ZrNi/indium phosphide (100) by ML-r2SCAN -> interfacial energy γ -0.70 J/m²
PtCoO2/Cd2SeTe (110) by ML-r2SCAN -> interfacial energy γ -1.00 J/m²
ScPd3/germanium (111) by ML-r2SCAN -> interfacial energy γ 0.26 J/m²
chromium diphosphide/silicon (110), with Ge segregation by ML-r2SCAN -> interfacial energy γ 1.20 J/m²
YSn3/4H-SiC (0001) by ML-r2SCAN -> interfacial energy γ 1.19 J/m²
Hf3Rh5/aluminum arsenide (110) by ML-r2SCAN -> interfacial energy γ 0.85 J/m²
gallium/F-terminated diamond (110) by ML-r2SCAN -> interfacial energy γ -4.06 J/m²
Hf2Ga3/H-terminated diamond (111) by ML-r2SCAN -> interfacial energy γ 0.63 J/m²
dinickel silicide/InGaP2 (110) by ML-r2SCAN -> interfacial energy γ 1.26 J/m²
terbium/zinc oxide (000-1) by ML-r2SCAN -> interfacial energy γ -7.10 J/m²
Zr3Ga2/c-BN (110) by ML-r2SCAN -> interfacial energy γ 2.86 J/m²
HfW2 on Ga2AsP(110) by ML-r2SCAN -> interfacial energy γ 0.50 J/m²
ErPt2/InAlAs2 (001) by ML-r2SCAN -> interfacial energy γ 0.46 J/m²
titanium silicon carbide/β-Ga2O3 (010) by ML-r2SCAN -> interfacial energy γ -2.05 J/m²
Hf2Ni/gallium phosphide (110) by ML-r2SCAN -> interfacial energy γ -0.26 J/m²
dinickel boride/4H-SiC (000-1) by ML-r2SCAN -> interfacial energy γ 1.70 J/m²
tantalum disulfide/cadmium sulfide (10-10) by ML-r2SCAN -> interfacial energy γ 0.62 J/m²
HfGe/zinc sulfide (110) by ML-r2SCAN -> interfacial energy γ -0.04 J/m²
magnesium/α-Ga2O3 (11-20) by ML-r2SCAN -> interfacial energy γ -6.01 J/m²
rhodium silicide/4H-SiC (000-1) by ML-r2SCAN -> interfacial energy γ 1.76 J/m²
LaPb3/In2AsP (001) by ML-r2SCAN -> interfacial energy γ -0.16 J/m²
VIr3/InAlAs2 (110) by ML-r2SCAN -> interfacial energy γ 1.13 J/m²
HfNi2Ga/gallium nitride (000-1) by ML-r2SCAN -> interfacial energy γ 0.65 J/m²
TaNi2Ga/3C-SiC (100) by ML-r2SCAN -> interfacial energy γ 1.44 J/m²